# Surrogate-model predictions

## KTlHgF6 [P312]
ML-DFT-r2SCAN results
formation energy: -2.11 eV per atom

## film of sodium arsenide (0001) [P63/mmc] on bismuth vanadate (010) [C2/c]
ML-r²SCAN+rVV10 with HSE06 band edges results
valence offset (film less substrate): 2.63 eV

## C8H12NAuO10 [P-1]
ML-r²SCAN+rVV10 results
bulk modulus: 22.0 GPa

## (MgO)0.82(TiO2)0.18 glass
ML-r²SCAN+rVV10 results
remark: a learned potential made the glass
formation energy: -2.99 eV/atom

## P-6m2 MoP(10-11) on Fm-3m CdO(100), fit 2
ML-r²SCAN+rVV10 with HSE06 band edges results
remark: this method failed a lab check
electron barrier: -1.05 eV

## Ta3AlCrSi10 [I4/mcm]
ML-DFT-r2SCAN results
phonon-limited resistivity at 300 K: 42.7 μΩ cm

## Mg3CdS4 [P-43m], point defect V_S×, S-rich chemical potentials
ML-r²SCAN+rVV10 results
formation energy: 3.96 eV

## Pd2Ge/gallium nitride (000-1) metal-semiconductor junction
ML-DFT-r2SCAN results
interface energy: 1.83 J/m²

## TlNbTeO5(TeO3) [Pca21]
ML-DFT-r2SCAN results
electronic permittivity: 5.04

## Al0.79B0.21O0.61N0.59 glass
ML-DFT-r2SCAN results
remark: a learned potential made the glass
static dielectric constant: 8.6

## (CaO)0.613(B2O3)0.156(SiO2)0.231 glass
ML-r²SCAN+rVV10 results
remark: a learned potential made the glass
density: 2.78 g/cm³

## SiTe3 [R3]
ML-DFT-HSE06 results
estimated band gap: 1.51 eV

## DyTiO3Br [C2/m]
ML-DFT-HSE06 results
static dielectric constant: 20.9

## (11-3) La4Hf2In5 surface [C2/m]
ML-DFT-r2SCAN results
work function: 3.49 eV

## Li6Ga22Te2Au [C2/m]
ML-r²SCAN+rVV10 results
remark: without LO-TO splitting
highest zone-center phonon: 341 cm⁻¹

## SrMgO2 [P3121]
ML-DFT-r2SCAN results
mean linear thermal expansion at 300 K: 8.9 ppm/K